Estimates for ideal, clean interfaces

| crystal | theory | remark | interfacial work of separation [J m⁻²] |
|---|---|---|---|
| Fm-3m TiC(100) on R-3c AlF3(01-12) | ML-estimated r²SCAN+rVV10 | this method failed a lab check: work of separation | 0.4 |
| Cs2ZrCl6(110) covered by TaRuSb(110) | ML-estimated r²SCAN+rVV10 | - | 0.47 |
| CaMg2N2(0001) covered by HoTl(111) | ML-estimated r²SCAN+rVV10 | this method failed a lab check: work of separation | 1.26 |
| LaScO3(001) covered by NaYS2(10-14) | ML-estimated r²SCAN+rVV10 | - | 1 |
| Nb3Si2(111) covered by Hf5Te4(110) | ML-estimated r²SCAN+rVV10 | - | 2.28 |
| LiCl(100) covered by NbGe2(10-11) | ML-estimated r²SCAN+rVV10 | this method failed a lab check: work of separation | 0.39 |
| Mg2Sn(110) covered by KO(110) | ML-estimated r²SCAN+rVV10 | - | 1.08 |
| R-3m Y2C(0001) on Pm-3m SrTl(111) | ML-estimated r²SCAN+rVV10 | - | 1.64 |
| LiC(011) covered by TmIn3(100) | ML-estimated r²SCAN+rVV10 | this method failed a lab check: work of separation | 0.86 |
| BaNb4O6(001) covered by Be(0001) | ML-estimated r²SCAN+rVV10 | - | 1.37 |
| In(101) covered by YCu5(0001) | ML-estimated r²SCAN+rVV10 | - | 2.19 |
| Fm-3m ScSe(100) on P63mc ZnO(11-20) | ML-estimated r²SCAN+rVV10 | this method failed a lab check: work of separation | 1.89 |
| NbIr(101) covered by Ni(100) | ML-estimated r²SCAN+rVV10 | - | 5.04 |
| GdNbO4(010) covered by TiS2(0001) | ML-estimated r²SCAN+rVV10 | - | 0.23 |
| Li3P(0001) covered by NbGa3(101) | ML-estimated r²SCAN+rVV10 | this method failed a lab check: work of separation | 1.34 |
| I4/mcm CuAl2(110) on R-3c IrF3(0001) | ML-estimated r²SCAN+rVV10 | this method failed a lab check: work of separation | 4.83 |
| Si2N2O(110) covered by Co2MnSn(111) | ML-estimated r²SCAN+rVV10 | this method failed a lab check: work of separation | 2.44 |
| Ca2Sn(001) covered by cubic La(100) | ML-estimated r²SCAN+rVV10 | this method failed a lab check: work of separation | 1.25 |
| Sr2Nb2O7(010) covered by TbAs(100) | ML-estimated r²SCAN+rVV10 | this method failed a lab check: work of separation | 0.72 |
| Fd-3m Bi2Ru2O7(111) on P-3m1 La2O2S(0001) | ML-estimated r²SCAN+rVV10 | this method failed a lab check: work of separation | 1.03 |
| SrGeTeO6(11-20) covered by GeS(100) | ML-estimated r²SCAN+rVV10 | - | 1.12 |
| Fm-3m K2SnCl6(110) on Pnnm InS(100) | ML-estimated r²SCAN+rVV10 | - | 0.13 |
| Se(10-10) covered by Ga(100) | ML-estimated r²SCAN+rVV10 | this method failed a lab check: work of separation | 0.54 |
| ZrTe3(001) covered by Rh(111) | ML-estimated r²SCAN+rVV10 | - | 1.83 |
| Si(110) covered by MoP(10-11) | ML-estimated r²SCAN+rVV10 | this method failed a lab check: work of separation | 2.99 |
| Nb2O5(110) (B-type pentoxide structure) covered by Sn(100) | ML-estimated r²SCAN+rVV10 | this method failed a lab check: a work of adhesion's change between two substrates | 0.59 |
| CuSbS2(100) covered by Ru7B3(10-10) | ML-estimated r²SCAN+rVV10 | this method failed a lab check: work of separation | 2.31 |
| SrSnO3(001) covered by rhombohedral CuAlO2(01-12) | ML-estimated r²SCAN+rVV10 | - | 1.65 |
| Au(100) covered by TaGe2(10-11) | ML-estimated r²SCAN+rVV10 | - | 2.48 |
| NiAl(110) on Ti-ended Ti5Si3(10−11) (Mn5Si3 structure) | ML-estimated r²SCAN+rVV10 | this method has passed no lab check, and failed one on pairs that react | 3.18 |
| Sb2Se3(101) covered by VFeSb(110) | ML-estimated r²SCAN+rVV10 | - | 1.85 |
| Cr(111) covered by Ti5Al2C3(0001) | ML-estimated r²SCAN+rVV10 | - | 3.39 |